Estimated by a model fitted to DFT

Pm-3m RuAl(100) on Fm-3m Co2FeAl(100) was studied in estimated r2SCAN+rVV10, where its work of separation W_sep equals 4.6 J/m².
holmium monosulfide (100) grown on magnesium cyanamide (112̄0) was studied in estimated r2SCAN+rVV10 (remark: this method failed a lab check: work of separation), where its work of separation W_sep equals 0.8 J/m².
rhenium(0001) grown on titanium monoxide (201) was studied in estimated r2SCAN+rVV10, where its work of separation W_sep equals 3.2 J/m².
Within estimated r2SCAN+rVV10, Fm-3m NdSe(100) on I4/m Ta4N5(001) is found to have a work of separation W_sep of 1.7 J/m².